Output of a DFT surrogate for materials that may not exist (not simulated directly)

When a Sb interstitial defect (Sb_i) in B4As3S4 [No. 149] is calculated with ML-r2SCAN+rVV10, against HSE06's band edges, the energy separation between the deepest defect level and the nearest band edge is 0.9 eV.